Estimates, from a fitted model

Columns: ML-estimated band-gap energy [eV]; ML-estimated Debye temperature [kelvin]
orthorhombic Al$_{5}$FO$_{7}$ (Ibca, no. 73) | 8.27, 850
Ba3Zn2Si2N6 | 2.75, 360
LaN5Ge3 | 3.14, 500
Cu$_{1.82}$Zn$_{0.18}$O | 2.10, 230
Zr$_{0.5}$Hf$_{0.5}$Mo$_{2}$O$_{8}$ | 3.34, 350
orthorhombic SmCrSe$_{2}$O (Pnma, no. 62) | 0.83, 300
Zn$_{0.89}$S$_{0.85}$Ga$_{0.15}$As$_{0.11}$ | 2.59, 330
YbScS3 | 1.87, 310